Properties predicted by machine learning for possibly hypothetical materials (not simulated directly)

ML-r2SCAN+rVV10 run on La4TiBiTe2 (P2/m), (111) surface finished: surface energy σ = 0.74 J/m2
ML-r²SCAN run on InPtPdBa6 (P312, No. 149), (0001) face finished: electron work function = 2.52 eV
ML-r2SCAN+rVV10 with HSE06 band edges run on LaCuOS(001) (P4/nmm) with an AgCl(100) (Fm-3m) overlayer finished: Ev(film) - Ev(substrate) = -1.11 eV
ML-r²SCAN run on Y4AlTe3 (Pm-3m) finished: resistivity ρ at 300 K = 30.8 micro-ohm cm